Properties predicted by machine learning for known or invented materials.

## BaTaGa8Au7O18 (R3)
ML-HSE06 results
predicted bandgap: 1.68 eV

## CaYAgTe3 (C2/m)
ML-HSE06 results
predicted bandgap: 0.98 eV

## Ca6TlAg2Sb3S12 (P-1)
ML-HSE06 results
predicted bandgap: 2.20 eV

## Na2CdS2 (Ibam)
ML-GW (G0W0@HSE06) results
predicted bandgap: 3.88 eV

## Lu4Ga2O (P6/mmm)
ML-HSE06 results
predicted bandgap: 0.00 eV

## Na2Pb3HfS6 (C2/m)
ML-GW (G0W0@r2SCAN) results
predicted bandgap: 2.33 eV

## NaCu2O4 (P2/c)
ML-G0W0 with spin-orbit coupling results
predicted bandgap: 1.60 eV

## Al2Cd2InGaSi2As8 (Pc)
ML-HSE06 results
predicted bandgap: 1.63 eV

## MgCa2Te2Se (Cmc2_1)
ML-HSE06 results
predicted bandgap: 3.07 eV

## MgInBSnP4 (I-4)
ML-HSE06 results
predicted bandgap: 1.94 eV

## BaSc2CoO5 (Immm)
ML-HSE06 results
predicted bandgap: 3.25 eV

## AgCdAlTe3 (P-4)
ML-HSE06 results
predicted bandgap: 1.82 eV

## La2GdHfO5N (P2_1)
ML-HSE06 results
predicted bandgap: 4.21 eV

## ScZrF7 (P2_1)
an ML model of an optimally tuned hybrid with spin-orbit coupling results
predicted bandgap: 10.90 eV

## Y6Mg3Ag4Te12S2 (P2_12_12_1)
ML-HSE06 results
predicted bandgap: 1.65 eV

## GaBAs2S2 (Cmc2_1)
ML-GW (G0W0@r2SCAN) results
predicted bandgap: 1.88 eV

## Ag2HgNbTeS3 (Cm)
ML-HSE06 results
predicted bandgap: 0.71 eV

## BaCa2Ti3O9 (I4/mmm)
ML-HSEsol results
predicted bandgap: 3.37 eV

## Ge17H14N2Bi4 (P-1)
ML-HSE06 results
predicted bandgap: 0.98 eV

## double perovskite Sr2HoNbO6
ML-HSE06 results
remark: 4f levels left out
predicted bandgap: 4.88 eV

## ThW6S8 (R-3)
ML-evGW0 results
predicted bandgap: 1.38 eV

## Na5Al(PO4)2F2 (P-3)
ML-HSE06 results
predicted bandgap: 6.93 eV

## PtCrO4 (I4_1md)
ML-HSE06 results
predicted bandgap: 0.00 eV

## MgBeFe6B (R-3m)
ML-HSE06 results
predicted bandgap: 0.00 eV